Estimates, from a fitted model

Columns: ML-estimated linear thermal expansion coefficient [10⁻⁶ K⁻¹]; ML-estimated heat conductivity [W/(m K)]
Ta2PrAs0.41P0.59 is 9 6.7
Zr2CdGe2SeO11 is 4.6 2.3
NbAlMo2C2 is 8 15
cubic MnCo1.83Fe0.17O4 (Fd-3m) is 11 4.7
Na0.94Ti0.13Ni0.87O2 is 14 4.1
Sr3WS3O15 is 16 1.7
Ti24Al3Si3C2N16 is 9 7.9
TiHPO5 is 9 3.5
RbZr2BiO6 is 6.7 1.7
LiKMo3O10 is 24 2.3
HfZnF6 is 17 2.9
KMgZrF7 is 15 2.1
Mg0.94Co0.06SiO3 is 9 6.3
Pb0.85Cd0.15Te is 21 0.9
DyBiO3 is 10 1.5
Mg2AsHO5 is 9 4.6